Estimates, from a fitted model

For each compound: ML-estimated fundamental band gap [electronvolts]; ML-estimated enthalpy of formation from the elements [eV/atom]; ML-estimated static dielectric constant ε(0)
Hf<sub>0.2</sub>Zr<sub>0.8</sub>O<sub>2</sub> (hafnium zirconium oxide) is 5.1 -3.83 24.3
intermetallic KMg<sub>0.41</sub>Be<sub>0.59</sub>Bi is 0.22 -0.36 13.3
Y<sub>0.03</sub>La<sub>0.97</sub>H<sub>3</sub> (yttrium lanthanum hydride) is 2.0 -0.61 25.1
RbTe3Ag5 is 0.61 -0.34 15.5
Bi<sub>2.68</sub>Ba<sub>3</sub>Ge<sub>0.32</sub>Se<sub>8</sub> is 0.9 -1.18 51
SrCaGaGe<sub>0.94</sub>Sn<sub>0.06</sub>N is 0.72 -0.77 20.9
Zn<sub>0.05</sub>Al<sub>0.94</sub>Sb<sub>0.95</sub>Te<sub>0.06</sub> is 1.6 -0.27 12.3
Co<sub>0.7</sub>Ni<sub>3.3</sub>Nb<sub>2</sub>O<sub>9</sub> (cobalt nickel niobium oxide) is 2.5 -2.06 15.6